InGaAs (87.5% In)–In₀.₅Al₀.₁₂₅Ga₀.₃₇₅As heterointerface, pseudomorphic on GaSb(001)
functional: ML-HSE06 with spin–orbit coupling
remark: this method failed a lab check
hole barrier from the first layer into the second: -0.06 eV

Si0.78125Ge0.21875/Ge on Ge(110)
functional: ML-HSE06 with spin–orbit coupling
remark: this method failed a lab check
hole barrier from the first layer into the second: -0.46 eV

MgZnO (18.75% Mg)–Mg₀.₁₂₅Cd₀.₁₂₅Zn₀.₇₅O heterointerface, pseudomorphic on GaN(0001)
functional: ML-HSE06 with spin–orbit coupling
remark: this method failed a lab check
hole barrier from the first layer into the second: -0.08 eV

In0.375Ga0.625P/AlAs0.5625P0.4375 on GaAs(001)
functional: ML-HSE06 with spin–orbit coupling
remark: this method failed a lab check
hole barrier from the first layer into the second: 0.27 eV

InAsP (93.75% P)–GaAsP (12.5% P) heterointerface, pseudomorphic on InP(001)
functional: ML-HSE06 with spin–orbit coupling
remark: this method failed a lab check
hole barrier from the first layer into the second: -0.53 eV

InGaAs (12.5% In)–Al₀.₂₅Ga₀.₇₅As₀.₆₂₅P₀.₃₇₅ heterointerface, pseudomorphic on GaAs(001)
functional: ML-HSE06 with spin–orbit coupling
remark: this method failed a lab check
hole barrier from the first layer into the second: 0.31 eV

In0.9375Al0.0625As0.875Sb0.125/AlP0.375Sb0.625 on GaSb(001)
functional: ML-HSE06 with spin–orbit coupling
remark: this method failed a lab check
hole barrier from the first layer into the second: 0.03 eV

AlPSb (68.75% Sb)–AlGaSb (12.5% Al) heterointerface, pseudomorphic on InAs(001)
functional: ML-HSE06 with spin–orbit coupling
remark: this method failed a lab check
hole barrier from the first layer into the second: -0.53 eV

CdTe–AlPSb (18.75% Sb) heterointerface, pseudomorphic on Ge(110)
functional: ML-HSE06 with spin–orbit coupling
remark: this method failed a lab check
hole barrier from the first layer into the second: 0.92 eV

GaPSb (18.75% Sb)–MgS heterointerface, pseudomorphic on GaAs(001)
functional: ML-HSE06 with spin–orbit coupling
remark: this method failed a lab check
hole barrier from the first layer into the second: 2.45 eV

GaAs0.1875Sb0.8125/Al0.375Ga0.625Sb on InAs(001)
functional: ML-HSE06 with spin–orbit coupling
remark: this method failed a lab check
hole barrier from the first layer into the second: 0.11 eV

InGaAs (56.25% In)–AlGaSb (81.25% Al) heterointerface, pseudomorphic on GaSb(001)
functional: ML-HSE06 with spin–orbit coupling
remark: this method failed a lab check
hole barrier from the first layer into the second: -0.11 eV